ML-DFT-HSE06 gives amorphous As54Mg40Ta6 oxynitride with 14% N (remark: a learned potential made the glass) a predicted bandgap with tail states of 3.96 eV.

ML-HSE06+SOC gives MgSe/MgSe (substrate: GaSb(110)) (remark: this method failed a lab check) an electron barrier from the first layer into the second layer of 0.02 eV.

ML-r2SCAN+rVV10 predicts that monoclinic Ba3La2Pt5Au12 in Pm has a predicted bandgap of 0.00 eV.

ML-DFT-r2SCAN gives the (0001) surface of trigonal Th2Pa2O9 in P-3m1 an ionization energy of 6.32 eV.